Properties predicted by machine learning for known or invented materials (not calculations).

| Formula | Method | Remark | Result |
|---|---|---|---|
| Ge47As6S47 glass (at.%) | ML-r2SCAN+D3 | a learned potential made the glass | predicted electronic gap not counting tail states 1.62 eV |
| Si8Sb39Se53 glass (at.%) | ML-HSE06 | a learned potential made the glass | predicted electronic gap not counting tail states 1.85 eV |
| amorphous La62Mg29Ta9 oxide | ML-HSE06 | a learned potential made the glass | predicted band gap including tail states 4.80 eV |
| (SiO2)0.546(SrO)0.423(Al2O3)0.031 glass | ML-HSE06 | a learned potential made the glass | predicted band gap including tail states 5.36 eV |